# Approximate values from a learned model for known or invented materials

With ML-r²SCAN, we obtain for amorphous Si32Mg27Al25Ni16 oxynitride with 26% N (remark: a learned potential made the glass) a static dielectric constant ε_0 of 8.8.
With ML-r²SCAN, we obtain for amorphous Si0.681C0.319:H (31 at.% H, mass density 2.279 g cm⁻³) (remark: a learned potential made the glass) a static dielectric constant ε_0 of 11.5.
Calculations on glassy Si0.49Ba0.29B0.22O1.6 with ML-r²SCAN (remark: a learned potential made the glass) yield a static dielectric constant ε_0 of 7.6.
Calculations on glassy Te0.39Ti0.27Pb0.23Bi0.11O1.72 with ML-r²SCAN (remark: a learned potential made the glass) yield a static dielectric constant ε_0 of 24.2.
With ML-r²SCAN, we obtain for glassy hafnium silicon oxynitride (Hf0.86Si0.14O1.505N0.33) (remark: a learned potential made the glass) a static dielectric constant ε_0 of 18.5.
Calculations on glassy Se0.3Ge0.28Te0.27Sb0.15 with ML-r²SCAN (remark: a learned potential made the glass) yield a static dielectric constant ε_0 of 25.6.
With ML-r²SCAN, we obtain for glassy Ca0.36Ti0.35Hf0.29O1.64 (remark: a learned potential made the glass) a static dielectric constant ε_0 of 18.7.
Calculations on glassy hafnium zirconium magnesium lanthanum oxynitride (Hf0.55Zr0.32Mg0.08La0.05O0.468N0.951) with ML-r²SCAN (remark: a learned potential made the glass) yield a static dielectric constant ε_0 of 26.7.
Calculations on amorphous Al53Si23B18Ga6 oxide with ML-r²SCAN (remark: a learned potential made the glass) yield a static dielectric constant ε_0 of 6.37.
Calculations on glassy AlBiOx (Al:Bi = 88:12) with ML-r²SCAN (remark: a learned potential made the glass) yield a static dielectric constant ε_0 of 10.4.
Calculations on amorphous K54Ga25Al11Sn10 oxide with ML-r²SCAN (remark: a learned potential made the glass) yield a static dielectric constant ε_0 of 9.2.
With ML-r²SCAN, we obtain for glassy Zn0.68W0.16Ge0.16O1.48 (remark: a learned potential made the glass) a static dielectric constant ε_0 of 12.4.
Calculations on amorphous Ge42Se37In21 with ML-r²SCAN (remark: a learned potential made the glass) yield a static dielectric constant ε_0 of 27.0.
With ML-r²SCAN, we obtain for glassy La0.3Al0.25Mg0.24Si0.21O1.48 (remark: a learned potential made the glass) a static dielectric constant ε_0 of 12.9.
Calculations on glassy aluminum lanthanum oxynitride (Al0.8La0.2O0.734N0.51) with ML-r²SCAN (remark: a learned potential made the glass) yield a static dielectric constant ε_0 of 13.4.
With ML-r²SCAN, we obtain for glassy B0.45Si0.34Mg0.21O1.57 (remark: a learned potential made the glass) a static dielectric constant ε_0 of 4.83.